In place of calculations or measurements, all entries below give a machine-learned model's estimate of what the named method would yield. Some random noise has been added.

Evaluating the dopant segregation energy (best interface site relative to the semiconductor interior, negative if the interface is preferred) for the Cu_i defect placed at the ZrRh3-on-Ge (110) interface (remark: an idealized interface) with surrogate r2SCAN meta-GGA gives -1.98 eV.
Density functional theory with surrogate r2SCAN meta-GGA puts the relaxed interfacial work of separation for the interface between TiAl (101) and Hf-terminated SrHfO3 (101) (orthorhombic perovskite structure) containing 12.8 O atoms per square nanometre (remark: not checked against measurements) at about 1.4 J/m².
Property: neutral-interstitial binding energy; system: an interstitial Ta atom trapped by a vacancy with four Be on neighbouring lattice sites in Si-I; surrogate HSE06 hybrid DFT value: 2.6 eV.
Based on surrogate HSE06 hybrid DFT, the E_b for neutral pair from neutral constituents (positive means attraction) for a complex of zirconium incorporated on the germanium sublattice and an iron interstitial (Zr_Ge–Fe_i) in zinc-blende SiGe (alloy in an ordered configuration) is estimated at about 2.0 eV.
Within surrogate r2SCAN meta-GGA, the bulk-to-interface transfer energy (dopant energy at the best interface site minus that in the semiconductor) for Be substituting for Si located at the Si (110)/Hf boundary (remark: an idealized interface) comes to -2.2 eV.
The surrogate r2SCAN+rVV10 result for the film-substrate work of separation (including relaxation, with the impurity remaining on the surface where it is more stable) of Re (0001) on WO3 (010) (monoclinic tungsten trioxide structure) with 0.59 ML of Si between them (remark: this method failed a lab check: a work of adhesion's change between two substrates) is 1.0 J/m².
For a system consisting of the Bi (0001)/NiSi (011) (MnP structure) interface with 8.3 atoms/nm² of S (remark: not checked against measurements), the surrogate r2SCAN meta-GGA film-substrate work of separation (including relaxation, with the impurity remaining on the surface where it is more stable) is 0.2 J/m².
The impurity-modified work of separation obtained with surrogate r2SCAN+rVV10 for the interface between CuAu (101) and LiF (001) (rock salt structure) containing 11.4 atoms of C per square nanometre (remark: this method failed a lab check: a work of adhesion's change between two substrates) is 0.4 J/m².
Result for an overlayer of In (101) on HfO2 (100) (polar orthorhombic hafnia structure) with 4.0e14 H atoms per square centimetre at the buried interface (remark: this method failed a lab check: a work of adhesion's change between two substrates), surrogate r2SCAN+rVV10 level, relaxed adhesion energy (work per area to split the interface, minimized over which surface keeps the impurity): 0.7 J/m².
Based on surrogate HSE06 hybrid DFT, the binding energy (positive means attraction) for neutral pair from neutral constituents for In on Ge's site next to interstitial Cu in diamond-cubic Ge (Fd-3m) is estimated at 1.1 eV.
We consider a layer of Ag (111) on a substrate of C-terminated WC (0001) (tungsten carbide structure) with 5.9 S atoms per square nanometre sandwiched between them (remark: not checked against measurements), for which the surrogate r2SCAN meta-GGA interfacial work of separation is 0.6 J/m².
In the surrogate r2SCAN+rVV10 description of an interface holding an amount of F equivalent to 1/4 ML between In (101) and Mo2N (100) (anti-anatase structure) (remark: this method has passed no lab check, and failed one on pairs that react), the work of adhesion (energy per area to part the interface into relaxed surfaces, leaving the impurity where the energy is lower) is 1.6 J/m².
Property: separation energy per unit area (after relaxation, impurity kept on the side that minimizes the energy); system: a film of In (101) on TiSi-terminated Ti5Si3 (10-11) (Mn5Si3 structure) with 10.7 atoms of F per square nanometre at the interface (remark: not checked against measurements); surrogate r2SCAN meta-GGA value: 0.1 J/m².
If surrogate HSE06 hybrid DFT is used for Co on Si's site next to H on Si's site in diamond cubic Si (Fd-3m), the resulting Eb (positive means attraction) for neutral defects is about 1.7 eV.
